Surrogate-model predictions

With surrogate r2SCAN+rVV10, we obtain for hexagonal AlB2(10-12)/tetragonal Y2BiO2(101) a work of separation of 1.5 J/m².

With surrogate r2SCAN+rVV10, we obtain for trigonal IrGe4(10-10)/tetragonal Ta2Ni(101) a work of separation of 4.3 J/m².

Calculations on hexagonal Tc(10-10)/orthorhombic Pd7Se4(010) with surrogate r2SCAN+rVV10 yield a work of separation of 3.5 J/m².

Calculations on hexagonal V2GaC(0001)/tetragonal Pd4S(001) with surrogate r2SCAN+rVV10 yield a work of separation of 5 J/m².

With surrogate r2SCAN+rVV10, we obtain for Pm-3m Ba3SnO(110) on P-6m2 WC(11-20) a work of separation of 1.3 J/m².

With surrogate r2SCAN+rVV10, we obtain for cubic AgBr(100)/orthorhombic Sb2Se3(100) a work of separation of 0.4 J/m².

With surrogate r2SCAN+rVV10, we obtain for cubic La(111)/cubic ErMg(110) a work of separation of 1.8 J/m².

Calculations on cubic TiTc(110)/rhombohedral LaCuO3(11-20) with surrogate r2SCAN+rVV10 yield a work of separation of 5.4 J/m².